# Surrogate-model predictions for materials that may not exist (not calculations)

Calculations on α-In<sub>2</sub>Se<sub>3</sub> monolayer (tetrahedral In down) supported on In(001) with ML-r2SCAN+rVV10 yield an unrelaxed work of separation W<sub>sep</sub> of 0.29 J/m2.
Calculations on antimonene monolayer supported on Td-WTe<sub>2</sub> with ML-r2SCAN+rVV10 yield an unrelaxed work of separation W<sub>sep</sub> of 0.23 J/m2.
Calculations on α-In<sub>2</sub>Se<sub>3</sub> monolayer (tetrahedral In down) supported on Pb(110) with ML-r2SCAN+rVV10 yield an unrelaxed work of separation W<sub>sep</sub> of 0.33 J/m2.
With ML-r2SCAN+rVV10, we obtain for monolayer InSe on 1T-TaSe2 an unrelaxed work of separation W<sub>sep</sub> of 0.24 J/m2.
With ML-r2SCAN+rVV10, we obtain for SnS monolayer supported on Ru(0001) an unrelaxed work of separation W<sub>sep</sub> of 2.34 J/m2.
With ML-r2SCAN+rVV10, we obtain for monolayer arsenene on PdBi2 an unrelaxed work of separation W<sub>sep</sub> of 0.32 J/m2.
With ML-r2SCAN+rVV10, we obtain for MoS<sub>2</sub> monolayer supported on Mo(110) an unrelaxed work of separation W<sub>sep</sub> of 1.93 J/m2.
Calculations on α-In<sub>2</sub>Se<sub>3</sub> monolayer (octahedral In down) supported on Mo(111) with ML-r2SCAN+rVV10 yield an unrelaxed work of separation W<sub>sep</sub> of 4.28 J/m2.
Calculations on MoSi<sub>2</sub>N<sub>4</sub> monolayer supported on Cr(110) with ML-r2SCAN+rVV10 yield an unrelaxed work of separation W<sub>sep</sub> of 0.98 J/m2.
Calculations on PbI<sub>2</sub> monolayer supported on Pt(110) with ML-r2SCAN+rVV10 yield an unrelaxed work of separation W<sub>sep</sub> of 1.36 J/m2.
With ML-r2SCAN+rVV10, we obtain for SnO monolayer supported on Pd(110) an unrelaxed work of separation W<sub>sep</sub> of 2.58 J/m2.
With ML-r2SCAN+rVV10, we obtain for phosphorene monolayer supported on Ir(110) an unrelaxed work of separation W<sub>sep</sub> of 5.05 J/m2.
With ML-r2SCAN+rVV10, we obtain for monolayer SnS2 on Fe(110) an unrelaxed work of separation W<sub>sep</sub> of 5.84 J/m2.
Calculations on monolayer GaTe on Cd(10-10) with ML-r2SCAN+rVV10 yield an unrelaxed work of separation W<sub>sep</sub> of 0.32 J/m2.
With ML-r2SCAN+rVV10, we obtain for WS<sub>2</sub> monolayer supported on ZrTe<sub>2</sub> an unrelaxed work of separation W<sub>sep</sub> of 0.27 J/m2.
Calculations on SnS monolayer supported on Pd(110) with ML-r2SCAN+rVV10 yield an unrelaxed work of separation W<sub>sep</sub> of 3.01 J/m2.